Neural-network predictions for materials that may not exist (not first-principles results)

| formula | symmetry | functional | elastic constant (C44) [GPa] |
|---|---|---|---|
| Ca2YMg2 | #65 | ML-r²SCAN | 23.2 |
| Zr3Ga | P63/mmc | ML-r²SCAN | 47.4 |
| TiHf2AlC2 | #194 | ML-r²SCAN | 122.9 |
| TbCoZnSi2 | I-4m2 | ML-r²SCAN | 95.6 |
| Y2Cu2S | #166 | ML-r²SCAN | 29.0 |
| K2Sr2CeSn4S9 | #64 | ML-r2SCAN+rVV10 | 18.8 |
| RbRuO4 | I41/a | ML-r2SCAN and HSE06 | 10.3 |
| Cu2GaSbSe2S2 | #5 | ML-r²SCAN | 25.5 |
| CuSb15 | #2 | ML-r2SCAN+rVV10 | 25.2 |
| Mn4Zn4Se | C2/m | ML-r²SCAN | 42.9 |
| Zr6AgAl | #187 | ML-r²SCAN | 34.0 |
| MgSn2O3 | #62 | ML-r²SCAN | 36.4 |